Estimated by a model fitted to DFT

We ran surrogate r2SCAN+rVV10 on PtGeSe(010) [Pca2₁] with a NdZn(110) [Pm-3m] overlayer (remark: this method failed a lab check: work of separation) and found that its work of separation is 2.01 J/m².